Estimates, from a fitted model

For each compound: ML-estimated photoelectric work function [electron-volts]; ML-estimated volume modulus [GPa]
LiCr(FSe3)2: 5.13 26.6
Bi1.75Tb0.25S0.8Se2.2: 5.27 45.1
C6O: 5.48 69
Ce0.75Pr0.25: 2.86 22.3
CuSi2: 4.90 112
Nb3.61Ge0.39: 4.23 180
TbSi2Ir3: 4.42 217
ZnN: 4.64 134